# A fitted model's guesses (not calculations)

formula & functional & remark & estimated Tauc bandgap E$_g$ [eV] \\
\hline
amorphous Al$_{0.45}$La$_{0.41}$Y$_{0.08}$Bi$_{0.06}$O$_{1.5}$ & ML-r²SCAN with HSE06's shift & a learned potential made the glass; this method failed a lab check & 4.60 \\
amorphous Y$_{0.52}$Te$_{0.42}$Si$_{0.06}$O$_{1.74}$ & ML-r²SCAN with HSE06's shift & a learned potential made the glass; this method failed a lab check & 3.94 \\